Estimates, from a fitted model

Columns: ML-estimated bulk modulus B [gigapascals]; ML-estimated characteristic Debye temperature [K]; ML-estimated thermal conductivity [W/(cm K)]; ML-estimated volume per atom [Å³]
I5 Zr1 9 108 0.0065 42
O3 Pr1 Tm1 (No. 62) 150 407 0.0213 14.5
Cs2Ba3S4 (Fmmm) 27 178 0.0087 36
ZrSnS 110 358 0.201 20
TiCoAg (F-43m) 140 330 0.212 14.7
Al6 Ba3 O24 Yb8 140 449 0.0396 12.6
Ni2Mo3C0.5Sb0.5 280 411 0.054 13.3
P1.95As0.05SnO7 73 505 0.056 13.4
In7FeSe15S 31 179 0.0119 27
Ba1 F7 Li1 Ni2 62 379 0.0215 12.3
cobaltic chloride 23 228 0.0189 21
aluminium monosulfide 32 323 0.116 21
LuRu2CF 180 324 0.120 13.3
Ga0.53LaMn0.47O3 (Pnma) 160 428 0.0295 12.1
Li9Si4 (Cmcm) 35 543 0.162 15.6
Mg1 N1 110 710 0.107 11.3
LaMn0.12Ga0.88O3 170 469 0.0399 11.9
Co3Ge7 140 404 0.172 14.6
Na0.46Ba0.54Mg0.46Ti0.54Si2O6 100 559 0.0239 12.6
O8 Pt1 Re2 25 199 0.0365 16.0
Ta0.31W0.69B 340 550 0.408 10.4
GaCO2 70 442 0.062 12.5
Eu4Bi1.7Ba0.3O (No. 139) 45 183 0.0098 30
Ti0.2Sb6.8Cl3 27 175 0.0096 31
K0.86Na1.14MgC2O6 58 484 0.0240 11.4
Li8CeO5.88Br0.12 80 628 0.0460 10.0
Bi6 S7 41 175 0.0122 26
As3 Mn2 51 303 0.054 17.6
indium telluride chloride 21 149 0.0108 32
Ba2YCu2.88S0.12O6.85 110 399 0.0470 13.5
C4 Fe4 Si1 210 624 0.096 9.3
Zn1.92Ni0.08P2O7 110 505 0.0311 11.0